Properties predicted by machine learning for known or invented materials (not first-principles results).

[ML-r²SCAN] Ga₅S₃₇Sb₃Sr₄Y₁₄ (P-3m1, #164), temperature: 300 K: frequency below which heat is carried (90%) = 104 cm-1